# Properties predicted by machine learning for possibly hypothetical materials (not simulated directly)

Calculations on SrV7Cd7Ag7O30 [P21/c] with ML-DFT (r2SCAN) yield a hole effective mass of 8.0 m₀.
With ML-r2SCAN+U, we obtain for V4FeBiMo2O17 [P-3m1] a hole effective mass of 6.6 m₀.
Calculations on SrRuO4 [I41/amd] with ML-DFT (r2SCAN) yield a hole effective mass of 7.7 m₀.
With ML-r2SCAN+rVV10, we obtain for In3NbS6 [P1] a hole effective mass of 2.10 m₀.
Calculations on AsTeO4Br [P-1] with ML-r2SCAN+rVV10 yield a hole effective mass of 1.91 m₀.
With ML-r2SCAN+rVV10, we obtain for Rb2CrS3 [C2/c] a hole effective mass of 2.86 m₀.
With ML-r2SCAN+rVV10, we obtain for MgIn2Cl2F2 [C2/m] a hole effective mass of 1.00 m₀.
Calculations on Na14Fe4O13 [P21/c] with ML-r2SCAN+U yield a hole effective mass of 24.4 m₀.
Calculations on KH2Br3 [P212121] with ML-DFT (r2SCAN) yield a hole effective mass of 4.1 m₀.
Calculations on RbZnFCl2 [P21/m] with ML-r2SCAN+rVV10 yield a hole effective mass of 3.7 m₀.
Calculations on C14H19N7 [P-1] with ML-r2SCAN+rVV10 yield a hole effective mass of 9.5 m₀.
Calculations on Co2PbBr4F2 [P21/m] with ML-r2SCAN+U+rVV10 yield a hole effective mass of 2.29 m₀.